Predictions of a model fitted to DFT (not simulated directly)

Formula & Space group & Method & Remark & Highest zone-center phonon frequency [cm-1] \\
\hline
Ga3InCrNd3O12 & Cm & ML-r2SCAN & without LO-TO splitting & 721 \\